Estimated by a model fitted to DFT

ML-estimated r2SCAN+rVV10 run on P-4m2 InGaP2(100) [zincblende (110)] on Pnma SrSnO3(001) finished: work of separation per unit area = 1.49 J/m2